Properties predicted by machine learning for known or invented materials (not calculations).

We ran ML-r2SCAN, from the Fermi surface on Sr2Ta15O32 in R-3 and found that its mean free-carrier plasma frequency ω_pl is 0.55 eV.

We ran ML-DFT-r2SCAN on La6BiO12 in P21 and found that its ħω_p is 0.44 eV.

When Pd4AlGe3 in Cm is calculated with ML-DFT-r2SCAN, the ħω_p is 4.75 eV.

We ran ML-r2SCAN+rVV10 on NiVTe4 in Cm and found that its ħω_p is 2.29 eV.

When Ac15Ni3Ge3Pt2Pb9 in P63/mcm is calculated with ML-DFT-r2SCAN, the ħω_p is 1.45 eV.

When TcNi4 in I4/m is calculated with ML-DFT-r2SCAN, the intraband plasma energy at the r2SCAN level is 3.62 eV.

We ran ML-DFT-r2SCAN on SrMgAl6CuAg5 in Amm2 and found that its ħω_p is 4.42 eV.

We ran ML-DFT-r2SCAN on PtZnAl2 in Cmcm and found that its ħω_p is 5.51 eV.

When Th5Ti2Ni12Sn3W2 in P-31c is calculated with ML-DFT-r2SCAN, the ħω_p is 2.02 eV.

We ran ML-DFT-r2SCAN on Mn8Cu2In in C2/m and found that its ħω_p is 2.53 eV.

We ran ML-DFT-r2SCAN on Nb10Fe4Si6Ge3 in C2 and found that its ħω_p is 1.70 eV.

When Nb3FeB in Cmcm is calculated with ML-DFT-r2SCAN, the ħω_p is 2.36 eV.